compound	space group	theory	largest longitudinal piezoelectric modulus d [pC/N]
LiZnP₂S₆	C2	ML-r²SCAN+rVV10 and r²SCAN	3.8
Ba₂HgAs₂ (barium mercury arsenide)	Cmc2₁	ML-r²SCAN+rVV10 and r²SCAN	14.6
Sr₂Hg₈S₅O₅	Ama2	ML-r²SCAN	11.2
Pb₅HfTi₄O₁₅ (lead hafnium titanium oxide)	Cmm2	ML-r²SCAN	84.4